These calculated values have been blurred a little, so none is exact

## 4H-SiC, Al_Si-Cl_C complex
approximate HSE06 results
binding energy (positive if they attract) (Al_Si(-1) + Cl_C(0) → Al_Si–Cl_C(-1)): 0.8 eV